ML-DFT-r2SCAN predicts that amorphous Fe43In36Sn21 oxide (remark: a learned potential made the glass) has a low-frequency dielectric constant of 15.4.
ML-DFT-r2SCAN predicts that melt-quenched amorphous Si₈₇N₁₃ (at.%, density 2.375 g/cm³) (remark: a learned potential made the glass) has a low-frequency dielectric constant of 16.6.
ML-DFT-r2SCAN predicts that melt-quenched amorphous (SiO₂)₀.₆₈₅(MgO)₀.₂₂₈(Al₂O₃)₀.₀₈₇ (remark: a learned potential made the glass) has a low-frequency dielectric constant of 5.56.
ML-DFT-r2SCAN predicts that melt-quenched amorphous (SiO₂)₀.₆₆₃(Al₂O₃)₀.₁₃₃(Na₂O)₀.₀₇₂(TiO₂)₀.₁₃₃ (remark: a learned potential made the glass) has a low-frequency dielectric constant of 5.83.
ML-DFT-r2SCAN predicts that melt-quenched amorphous (MgO)₀.₅₂₃(SrO)₀.₂₆₁(La₂O₃)₀.₁₃₆(BaO)₀.₀₈ (remark: a learned potential made the glass) has a low-frequency dielectric constant of 16.0.
ML-DFT-r2SCAN predicts that melt-quenched amorphous Al₀.₄₇Si₀.₄Hf₀.₁₃O₁.₃₉₆N₀.₂₄₆ (remark: a learned potential made the glass) has a low-frequency dielectric constant of 8.3.
ML-DFT-r2SCAN gives melt-quenched amorphous (Al₂O₃)₀.₂₈₂(CaO)₀.₃₇₂(SiO₂)₀.₃₄₆ (remark: a learned potential made the glass) a low-frequency dielectric constant of 8.2.
ML-DFT-r2SCAN predicts that amorphous Al60Co32Ti8 oxide (remark: a learned potential made the glass) has a low-frequency dielectric constant of 11.2.
ML-DFT-r2SCAN predicts that melt-quenched amorphous (SnO₂)₀.₄₇(MgO)₀.₂₃(ZrO₂)₀.₁₉(SiO₂)₀.₁₁ (remark: a learned potential made the glass) has a low-frequency dielectric constant of 14.0.
ML-DFT-r2SCAN predicts that amorphous Ge34Nb41Se25 (remark: a learned potential made the glass) has a low-frequency dielectric constant of 18.6.
ML-DFT-r2SCAN predicts that melt-quenched amorphous (Ga₂O₃)₀.₃₇(ZnO)₀.₄₉₃(GeO₂)₀.₁₃₇ (remark: a learned potential made the glass) has a low-frequency dielectric constant of 11.5.
ML-DFT-r2SCAN gives melt-quenched amorphous (Ta₂O₅)₀.₂₇₄(ZrO₂)₀.₄₃₃(TiO₂)₀.₂₉₃ (remark: a learned potential made the glass) a low-frequency dielectric constant of 22.1.